A fitted model's guesses (not calculations):

Calculations on a Tb0.9Zr0.1O1.55/GaAs gate stack with ML-r2SCAN with hybrid band edges (remark: a learned potential made the glass; this method failed a lab check; 4f levels left out) yield a CBO (Tb0.9Zr0.1O1.55 relative to GaAs) of 1.74 eV.